Approximate values: calculated results with some random noise added.

Turning to a nitrogen monovacancy complexed with germanium incorporated on the aluminum sublattice in w-AlN, the approximate r2SCAN meta-GGA pair binding energy (positive = bound) for (Ge_Al–V_N)³⁺ formed from Ge_Al¹⁺ + V_N²⁺ amounts to about -1.17 eV.
At the approximate r2SCAN meta-GGA level, the pair binding energy (positive = bound) for (Si_N–O_i)¹⁻ formed from Si_N¹⁺ + O_i²⁻ for oxygen in an interstitial position complexed with a silicon-on-nitrogen antisite in beta-Si3N4 (remark: Si_N–O_i can rearrange into a lower defect; the host may rearrange around O_i(-2)) is 3.1 eV.
The pair binding energy (positive = bound) for EF at the CBM obtained with approximate HSE06 hybrid DFT for hafnium incorporated on the silicon sublattice complexed with hafnium incorporated on the silicon sublattice in α-quartz SiO2 (P3221, #154) is 0.47 eV.
The approximate r2SCAN meta-GGA data give the pair binding energy (positive = bound) for (C_Si–F_i)¹⁺ formed from C_Si⁰ + F_i¹⁺ for fluorine in an interstitial position complexed with carbon incorporated on the silicon sublattice in zinc blende SiGe (F-43m, #216, alloy with ordered site occupancy) (remark: C_Si–F_i(+1) can rearrange into a lower defect; C_Si(0) can rearrange into a lower defect; F_i(+1) can rearrange into a lower defect; F_i can rearrange into a lower defect) as 0.3 eV.
For nitrogen incorporated on the oxygen sublattice complexed with nitrogen incorporated on the oxygen sublattice in cubic Sc2O3, approximate HSE06 hybrid DFT gives the pair binding energy (positive = bound) for EF at the CBM as about -0.73 eV.
Our approximate HSE06 hybrid DFT estimate of the pair binding energy (positive = bound) for (S_N–S_N)²⁺ formed from S_N¹⁺ + S_N¹⁺ for sulfur incorporated on the nitrogen sublattice complexed with sulfur incorporated on the nitrogen sublattice in wurtzite GaN is -0.6 eV.
Evaluating the pair binding energy (positive = bound) for (N_O–H_i)⁰ formed from N_O¹⁻ + H_i¹⁺ for N on O's site next to interstitial H in hexagonal La2O3 (P-3m1) with approximate PBE0 gives about 1.3 eV.
The value we adopt for the approximate HSE06 hybrid DFT pair binding energy (positive = bound) for (Sr_Hf–W_Hf)⁶⁻ formed from Sr_Hf²⁻ + W_Hf⁴⁻ of tungsten incorporated on the hafnium sublattice complexed with strontium incorporated on the hafnium sublattice in HfZrO4 (Pc, #7, alloy with ordered site occupancy) (remark: some electrons of Sr_Hf–W_Hf(-6) may be the host's own; Sr_Hf–W_Hf(-6) may not be converged; some electrons of W_Hf(-4) may be the host's own) is -0.52 eV.
Here the pair binding energy (positive = bound) for (Sn_Hf–V_O)²⁺ formed from Sn_Hf⁰ + V_O²⁺ for an oxygen monovacancy complexed with tin incorporated on the hafnium sublattice in monoclinic HfO2 is given by approximate PBE0 as about 0.6 eV.
Method: approximate PBE0; property: pair binding energy (positive = bound) for (Be_Ga–Li_Ga)²⁻ formed from Be_Ga¹⁻ + Li_Ga¹⁻; structure: lithium incorporated on the gallium sublattice complexed with beryllium incorporated on the gallium sublattice in beta-Ga2O3; value: -0.1 eV.
This section concerns silicon incorporated on the arsenic sublattice complexed with a gallium-on-arsenic antisite in zinc blende GaAs, whose pair binding energy (positive = bound) for (Ga_As–Si_As)¹⁺ formed from Ga_As¹⁺ + Si_As¹⁻ + h⁺ in approximate HSE06 hybrid DFT is about 0.24 eV.
Entry for a phosphorus-on-indium antisite complexed with oxygen incorporated on the phosphorus sublattice in zinc blende InP: approximate HSE06 hybrid DFT pair binding energy (positive = bound) for EF at midgap = about 1.70 eV.
For hydrogen in an interstitial position complexed with the vacancy in diamond (C), the pair binding energy (positive = bound) for (V_C–H_i)¹⁻ formed from V_C¹⁻ + H_i⁰ at the approximate r2SCAN meta-GGA level of theory is about 6.0 eV.
In the case of lanthanum incorporated on the zirconium sublattice complexed with aluminum incorporated on the silicon sublattice in zircon (ZrSiO4), the pair binding energy (positive = bound) for (Al_Si–La_Zr)¹⁻ formed from Al_Si⁰ + La_Zr¹⁻ from approximate PBE0 is about -0.07 eV.
